A fitted model's guesses for real and hypothetical materials (not simulated directly).

According to ML-r2SCAN on a learned potential's paths, interstitial Ni diffusion in GdMgNi3B (P6/mmm, #191) (path: the easiest) has a migration barrier of 0.39 eV.
At the ML-DFT-r2SCAN level, amorphous As26Ge9Se55Te10 (remark: a learned potential made the glass) shows a static dielectric constant of 11.3.
At the ML-r2SCAN+rVV10 level, melt-quenched amorphous SiO2-BaO-ZrO2-La2O3 (molar ratio 41.8:26.4:22:9.9) (remark: a learned potential made the glass) shows a Young's modulus of 68 GPa.
According to ML-r2SCAN+rVV10, amorphous K81B19 oxide (remark: a learned potential made the glass) has a density of 2.91 g/cm³.
According to ML-DFT-r2SCAN, Ca3Mg5Ga2Co4Pt6 (P4/mmm, #123) has an energy of formation of -0.58 eV per atom.
According to ML-r2SCAN+rVV10, Fm-3m RbCl(110) on P4/nmm SmSF(001) (remark: this method failed a lab check) has a work of separation of 0.36 J/m².
According to ML-DFT-r2SCAN, HoMgMn (P-62m, #189) has an energy of formation of -0.03 eV per atom.
According to ML-r2SCAN+rVV10 with HSE06 band edges, the Fm-3m SrO(100)/P4mm PbTiO3(210) heterojunction has a valence offset (film less substrate) of -0.89 eV.
At the ML-r2SCAN+U level, MnBrO4 (Cmcm, #63) shows a mean electron mass of 1.50 electron masses.
According to ML-DFT-r2SCAN, Mn4NiAuN2 (P-6m2, #187) has a shear modulus of 76 GPa.
According to ML-DFT-r2SCAN, K2LiAsO4 (P-31m, #162) has a hole mass of 6.0 m_e.
At the ML-DFT-r2SCAN level, the (210) facet of TaMnRuGa (F-43m, #216) shows a surface energy of 2.29 J/m².
At the ML-r2SCAN+rVV10 level, Cr(110) on NaF(001) (rock salt structure) (remark: this method failed a lab check) shows a work of separation of 0.40 J/m².
At the ML-r2SCAN+rVV10 with HSE06 band edges level, Mo(110) on BaO-ended BaZrO3(001) (cubic perovskite structure) shows an electron barrier of 1.01 eV.
At the ML-DFT-r2SCAN level, I in Al at 400 K shows a free energy of segregation to grain boundaries of -1.81 eV.
According to ML-r2SCAN+rVV10, the (001) facet of rubidium selenide (Rb2Se) (Pnma, #62) has a surface energy of 0.32 J/m².